ML estimates for possibly hypothetical materials

- cubic SrO(100)/cubic C(110) heterojunction: ML-r²SCAN+rVV10 with HSE06 band edges hole barrier from SrO into C 0.85 eV
- Pmc21 InGaN2(100) [wurtzite (11-20)] on F-43m GaP(110): ML-r²SCAN+rVV10 with HSE06 band edges hole barrier from InGaN2 into GaP -0.68 eV
- tetragonal AgGaSe2(110)/wurtz-stannite Cu2HgSiS4(010) heterojunction: ML-r²SCAN+rVV10 with HSE06 band edges hole barrier from AgGaSe2 into Cu2HgSiS4 0.18 eV
- tetragonal ThOTe(001)/trigonal CaMg2N2(10-11) heterojunction: ML-r²SCAN+rVV10 with HSE06 band edges hole barrier from ThOTe into CaMg2N2 -0.60 eV
- hexagonal WSe2(0001)/monoclinic Te2O5(001) heterojunction: ML-r²SCAN+rVV10 with HSE06 band edges hole barrier from WSe2 into Te2O5 2.92 eV
- orthorhombic AlGaN2(010) [wurtzite (10-10)]/orthorhombic InGaN2(010) [wurtzite (10-10)] heterojunction: ML-r²SCAN+rVV10 with HSE06 band edges hole barrier from AlGaN2 into InGaN2 -0.70 eV
- monoclinic LuNbO4(010)/monoclinic Ba3As14(010) heterojunction: ML-r²SCAN+rVV10 with HSE06 band edges hole barrier from LuNbO4 into Ba3As14 -3.16 eV
- orthorhombic Ba2ZnBi2(010)/tetragonal SnO2(101) heterojunction: ML-r²SCAN+rVV10 with HSE06 band edges hole barrier from Ba2ZnBi2 into SnO2 3.37 eV
- tetragonal SrMoO4(101)/trigonal Te(10-10) heterojunction: ML-r²SCAN+rVV10 with HSE06 band edges hole barrier from SrMoO4 into Te -2.57 eV
- orthorhombic K2S3(100)/cubic IrP3(100) heterojunction: ML-r²SCAN+rVV10 with HSE06 band edges hole barrier from K2S3 into IrP3 -1.45 eV
- R-3c LaAlO3(10-14) on P42/mnm ZnF2(100): ML-r²SCAN+rVV10 with HSE06 band edges hole barrier from LaAlO3 into ZnF2 2.04 eV
- rhombohedral NiTiO3(10-11)/monoclinic ZnWO4(010) heterojunction: ML-r²SCAN+rVV10 with HSE06 band edges hole barrier from NiTiO3 into ZnWO4 0.91 eV
- tetragonal BaWO4(001)/anti-Ruddlesden-Popper Ca4P2O(001) heterojunction: ML-r²SCAN+rVV10 with HSE06 band edges hole barrier from BaWO4 into Ca4P2O -4.20 eV
- rock-salt MgO(100)/rhombohedral CdCN2(01-12) heterojunction: ML-r²SCAN+rVV10 with HSE06 band edges hole barrier from MgO into CdCN2 -0.92 eV
- P63mc GaN(10-10) on Pnma SrZrO3(001): ML-r²SCAN+rVV10 with HSE06 band edges hole barrier from GaN into SrZrO3 1.73 eV
- tetragonal Cs2HgO2(001)/cubic C(100) heterojunction, lattice match 4: ML-r²SCAN+rVV10 with HSE06 band edges hole barrier from Cs2HgO2 into C 1.31 eV
- Fd-3m Si(110) on I4/mmm Sm2O2Te(101): ML-r²SCAN+rVV10 with HSE06 band edges (remark: 4f levels left out) hole barrier from Si into Sm2O2Te -0.08 eV
- monoclinic TiS3(001)/orthorhombic YCuS2(001) heterojunction: ML-r²SCAN+rVV10 with HSE06 band edges hole barrier from TiS3 into YCuS2 0.14 eV
- P42/nmc ZrO2(101) on Fm-3m CeO2(111): ML-r²SCAN+rVV10 with HSE06 band edges hole barrier from ZrO2 into CeO2 -0.16 eV
- cubic BaS(100)/orthorhombic ScAlN2(010) [wurtzite (10-10)] heterojunction: ML-r²SCAN+rVV10 with HSE06 band edges hole barrier from BaS into ScAlN2 -0.74 eV
- cubic CeO2(111)/antiperovskite Sr3BiN(110) heterojunction: ML-r²SCAN+rVV10 with HSE06 band edges hole barrier from CeO2 into Sr3BiN -2.94 eV
- cubic Ba2MgWO6(100)/cubic BaSnO3(100) heterojunction, lattice match 3: ML-r²SCAN+rVV10 with HSE06 band edges hole barrier from Ba2MgWO6 into BaSnO3 -0.21 eV
- trigonal CaMg2As2(0001)/cuprite Cu2O(110) heterojunction, lattice match 2: ML-r²SCAN+rVV10 with HSE06 band edges hole barrier from CaMg2As2 into Cu2O 0.73 eV
- F-43m CdTe(110) on Fm-3m PbSe(100), fit 2: ML-r²SCAN+rVV10 with HSE06 band edges hole barrier from CdTe into PbSe -0.46 eV
- rhombohedral GeSb2Te4(0001)/tetragonal BaO2(001) heterojunction: ML-r²SCAN+rVV10 with HSE06 band edges hole barrier from GeSb2Te4 into BaO2 1.22 eV
- cubic Xe(111)/hexagonal InGaO3(0001) heterojunction: ML-r²SCAN+rVV10 with HSE06 band edges hole barrier from Xe into InGaO3 0.01 eV
- cubic Si(100)/β-TeO3(10-11) heterojunction: ML-r²SCAN+rVV10 with HSE06 band edges hole barrier from Si into TeO3 2.85 eV
- P-43m Cu3TaTe4(110) on Fm-3m BaTe(100): ML-r²SCAN+rVV10 with HSE06 band edges hole barrier from Cu3TaTe4 into BaTe 0.37 eV
- cubic PbTiO3(100)/trigonal BaMg2Sb2(0001) heterojunction: ML-r²SCAN+rVV10 with HSE06 band edges hole barrier from PbTiO3 into BaMg2Sb2 -2.48 eV
- tetragonal PrOCl(001)/tetragonal Ca4Sb2O(001) heterojunction: ML-r²SCAN+rVV10 with HSE06 band edges (remark: 4f levels left out) hole barrier from PrOCl into Ca4Sb2O -4.18 eV
- Fm-3m CaO(100) on P43212 Cu2S(102): ML-r²SCAN+rVV10 with HSE06 band edges hole barrier from CaO into Cu2S -1.39 eV
- trigonal Si3N4(10-10)/trigonal MgAl2C2(0001) heterojunction: ML-r²SCAN+rVV10 with HSE06 band edges hole barrier from Si3N4 into MgAl2C2 -1.82 eV